Mn0.235Cu0.705O is described by an ML-estimated C11 of 228 GPa.
entry: CsSrCl3 | ML-estimated C11 | 50 GPa
Property summary for LiClO3: ML-estimated elastic constant C11, 60 GPa.
One useful number: Cd2Si has an ML-estimated elastic stiffness constant C11 of 129 GPa.